Estimates for ideal, clean interfaces

Within ML-estimated r2SCAN+rVV10, the FeNi3(100)/triclinic HfZrO4(001) [baddeleyite (001)] interface (remark: this method failed a lab check: work of separation) is found to have a work of separation of 2.41 J/m².
Within ML-estimated r2SCAN+rVV10, I41md TaP(101) on Pmmn Ag3Sn(021) is found to have a work of separation of 2.01 J/m².
Within ML-estimated r2SCAN+rVV10, I4/mcm CuAl2(110) on Pm-3m KZnF3(100) (remark: this method failed a lab check: work of separation) is found to have a work of separation of 1.34 J/m².
the Ag(111)/YIr2(110) interface was studied in ML-estimated r2SCAN+rVV10, where its work of separation equals 2.61 J/m².
Within ML-estimated r2SCAN+rVV10, P63/mmc MoSe2(0001) on I4/mmm Cs2HgO2(101) is found to have a work of separation of 0.21 J/m².
Within ML-estimated r2SCAN+rVV10, F-43m ZnSe(110) on Fm-3m Mg2Ge(110) is found to have a work of separation of 0.69 J/m².
Within ML-estimated r2SCAN+rVV10, I-42d CuInTe2(110) on R-3m KYS2(10-14) is found to have a work of separation of 0.42 J/m².
the HoMg(110)/Sr3P4(010) interface was studied in ML-estimated r2SCAN+rVV10 (remark: this method failed a lab check: work of separation), where its work of separation equals 1.5 J/m².
Within ML-estimated r2SCAN+rVV10, the Pt(100)/MgAl2O4(110) interface (remark: this method failed a lab check: work of separation) is found to have a work of separation of 1.4 J/m².
Within ML-estimated r2SCAN+rVV10, the Nb2C(201)/Ru(10-11) interface is found to have a work of separation of 4.79 J/m².
P-6m2 NbN(10-10) on Fddd TiSi2(010) was studied in ML-estimated r2SCAN+rVV10, where its work of separation equals 2.28 J/m².
Within ML-estimated r2SCAN+rVV10, the interface between Tl(0001) and MoN(10−11) (remark: this method has passed no lab check, and failed one on pairs that react) is found to have a work of separation of 1.58 J/m².
Pm-3m Ti3AlC(111) on P63/mmc La(0001) was studied in ML-estimated r2SCAN+rVV10, where its work of separation equals 3.16 J/m².
Within ML-estimated r2SCAN+rVV10, the HfSiS(001)/InN(10-10) interface (remark: this method failed a lab check: work of separation) is found to have a work of separation of 0.73 J/m².
Within ML-estimated r2SCAN+rVV10, the Bi2O2Se(101)/SnTe(111) interface is found to have a work of separation of 0.39 J/m².
Within ML-estimated r2SCAN+rVV10, the Ta2C(0001)/Cr3C(011) interface is found to have a work of separation of 5.37 J/m².
the GeAsSe(001)/CaMoO4(001) interface was studied in ML-estimated r2SCAN+rVV10, where its work of separation equals 0.35 J/m².
C2/m Pt3Si(110) on P63mc GaN(0001)A was studied in ML-estimated r2SCAN+rVV10 (remark: this method failed a lab check: work of separation), where its work of separation equals 3.23 J/m².
Within ML-estimated r2SCAN+rVV10, the PdCoO2(01-12)/AgCu2PS4(010) interface (remark: this method failed a lab check: work of separation) is found to have a work of separation of 0.91 J/m².
Within ML-estimated r2SCAN+rVV10, the YCo5(10-10)/Ti5Si3(10-10) interface is found to have a work of separation of 4.89 J/m².
the interface between Pb(111) and LaGaO3(100) was studied in ML-estimated r2SCAN+rVV10 (remark: this method failed a lab check: a work of adhesion's change between two substrates), where its work of separation equals 0.59 J/m².
Within ML-estimated r2SCAN+rVV10, Ba(110) on C-ended Ti3AlC(001) (antiperovskite structure) (remark: this method has passed no lab check, and failed one on pairs that react) is found to have a work of separation of 1.45 J/m².
the Li(100)/TiSi2(001) [Cmcm] interface was studied in ML-estimated r2SCAN+rVV10, where its work of separation equals 1.77 J/m².
Within ML-estimated r2SCAN+rVV10, the Cs2ZrCl6(100)/MgSiN2(010) interface is found to have a work of separation of 0.3 J/m².
Within ML-estimated r2SCAN+rVV10, the HfN(100)/RbNdS2(10-14) interface (remark: this method failed a lab check: work of separation) is found to have a work of separation of 0.78 J/m².
Within ML-estimated r2SCAN+rVV10, Pm-3m HoMg(110) on P-3m1 Sc2C(01-11) is found to have a work of separation of 2.03 J/m².
Within ML-estimated r2SCAN+rVV10, the Cd(10-11)/Sr2Nb2O7(010) interface (remark: this method failed a lab check: work of separation) is found to have a work of separation of 0.46 J/m².
the LaGa2(0001)/Ti2O(01-11) interface was studied in ML-estimated r2SCAN+rVV10, where its work of separation equals 2.57 J/m².
the interface between Ga(010) and SrHfO3(001) was studied in ML-estimated r2SCAN+rVV10 (remark: this method failed a lab check: a work of adhesion's change between two substrates), where its work of separation equals 1.18 J/m².
Within ML-estimated r2SCAN+rVV10, I4/m Nb4N5(100) on Pnma PdSi(101) is found to have a work of separation of 1.97 J/m².
the ScNi2(110)/KBr(100) interface was studied in ML-estimated r2SCAN+rVV10 (remark: this method failed a lab check: work of separation), where its work of separation equals 0.65 J/m².
Within ML-estimated r2SCAN+rVV10, the Ge(110)/Ba2ZnN2(001) interface is found to have a work of separation of 0.99 J/m².